{"formula": "cubic ordered Cs₁.₅K₁.₅BrF₂", "sg": "F4̄3m, No. 216", "xc": "ML-HSE06", "estimated band-gap energy [eV]": 6.03}
{"formula": "tetragonal HfFeAl₂ (111) surface", "sg": "P4/mmm, No. 123", "xc": "ML-r²SCAN", "r²SCAN ΔE_ads(C) [eV]": 1.63}